1. Ba9UAl2Si3O9 in P1: ML-GW (G0W0 from r²SCAN) estimated band-gap energy (incl. SOC) 1.1 eV
2. AgIr3Y4 in P3m1: ML-DFT-r2SCAN N(E_F) 0.45 per eV per atom
3. Cu2GeF8 in C2/m: ML-DFT-HSE06 estimated lowest direct bandgap 4.8 eV
4. ZrH2As2O6 in P-3: ML-r²SCAN+rVV10 phonon cut-off frequency ν_max 2873 1/cm
5. Ag12CuY10Ca8 in P4/mmm: ML-DFT-r2SCAN Debye temperature 224 K
6. Al2Cu2InNiHf2 in P-4m2: ML-DFT-r2SCAN reflectance R(λ_dip) 42 %
7. Ir2Zn3Ni5 in C2/m: ML-DFT-r2SCAN net spin moment 0.26 μ_B/atom
8. TbK3Te2O9 in P63/mmc: ML-DFT-r2SCAN universal anisotropy index (5G_V/G_R + K_V/K_R − 6) 0.4
9. CaMnF4 in Cmmm, at 300 K: ML-r²SCAN+U lattice contribution to the thermal diffusivity 2.4 mm²/s
10. CaPbZr2O6 in Pmc21: ML-DFT-HSE06 estimated lowest direct bandgap 4.6 eV
11. MoCoPb2O6 in P-42m: ML-r²SCAN+U energy advantage of parallel spin alignment over the best alternative arrangement -10 meV per magnetic atom
12. CoMgSc2 in P4/mmm: ML-DFT-r2SCAN dielectric loss factor ε″ at 633 nm wavelength 16
13. SbMoO4 in Fddd, (111) face: ML-r²SCAN+U tensile surface stress τ averaged over in-plane directions 0.2 N/m
14. NiFe2Zr2 in Immm: ML-DFT-r2SCAN ρλ along the worst axis 22 ×10⁻¹⁶ Ω m²
15. Al4Ag4Ca in I4/m: ML-DFT-r2SCAN ε″ (interband, 1 eV) 30
16. La3V2Ga2Ir4 in Cmmm: ML-DFT-r2SCAN absorption cross section per unit volume of a small sphere in water from 400 to 700 nm 13 μm²/μm³